Surrogate-model predictions for possibly hypothetical materials:

| Crystal | Space group | Method | Bandwidth of hyperbolic dispersion [eV] |
|---|---|---|---|
| Ga4AuTe2Se | P2/m | ML-r2SCAN+rVV10 | 0.000 |